Machine-learning estimates, not calculations

Task: estimate the ML-predicted HSE06 result for a nearest-neighbor pair of antimony on the silicon site and beryllium substituting for carbon in β-SiC (remark: shallow levels aren't counted).
Answer: +1/0 thermodynamic level (from VBM) 0.54 eV